Machine-learning estimates, not calculations

| Crystal | Space group | Case | Theory | Remark | Result |
|---|---|---|---|---|---|
| monoclinic HfO2 | P21/c | complex of substitutional Br on the O site and a single La atom replacing Hf at nearest-neighbour separation | ML-predicted HSE06 | shallow levels aren't counted | position of the +2/0 level above the VBM 1.06 eV |
| silicon | - | complex of phosphorus at a silicon site and a C_i interstitial | ML-HSE06 | shallow levels aren't counted | position of the +1/0 level above the VBM 0.57 eV |
| 4H-SiC | P63mc | F on C's site next to Sb on C's site | ML-estimated HSE06 | - | pair binding energy at total charge +2 0.97 eV |
| α-Al2O3 | R-3c | I_O-Mo_Al complex | ML-estimated HSE06 | shallow levels aren't counted | transition level above valence band (-1/-2) 7.41 eV |